Zr(0001)/La-terminated La2SiO5(010) by ML-r²SCAN+rVV10 (remark: this method failed a lab check) => work of separation 1.66 J/m²
Sn(100)/CaCO3(10−14) by ML-r²SCAN+rVV10 (remark: this method failed a lab check) => work of separation 0.37 J/m²
CuZn(110)/NiGe(111) by ML-r²SCAN+rVV10 (remark: this method failed a lab check) => work of separation 2.47 J/m²
Pt3Sn(111)/TaN-terminated Ta2N(11−21) by ML-r²SCAN+rVV10 (remark: this method failed a lab check) => work of separation 3.99 J/m²
Ir(001)/MgCO3(10−14) by ML-r²SCAN+rVV10 (remark: this method failed a lab check) => work of separation 0.69 J/m²
Cr(110)/Mo2N(100) by ML-r²SCAN+rVV10 (remark: this method failed a lab check) => work of separation 3.88 J/m²
Au(001)/Sn-terminated Zr2SnC(0001) by ML-r²SCAN+rVV10 (remark: this method failed a lab check) => work of separation 2.51 J/m²
NiAl(110)/SrVO3(110) by ML-r²SCAN+rVV10 (remark: this method failed a lab check) => work of separation 1.22 J/m²
Ir(001)/Co-terminated CoSi(111) by ML-r²SCAN+rVV10 (remark: this method failed a lab check) => work of separation 4.73 J/m²
Be(0001)/V2C(110) by ML-r²SCAN+rVV10 (remark: this method failed a lab check) => work of separation 3.77 J/m²
AgMg(110)/SrO(001) by ML-r²SCAN+rVV10 (remark: this method failed a lab check) => work of separation 0.76 J/m²
Al(111)/WO3(010) by ML-r²SCAN+rVV10 (remark: this method failed a lab check) => work of separation 1.34 J/m²